Machine-learning estimates, not calculations

InGaZnO4 (P2/m), vacancy of Ga next to interstitial In, an ordered alloy | surrogate DFT-HSE06 (remark: shallow levels aren't counted) | E(2+/3+) - E_VBM 0.06 eV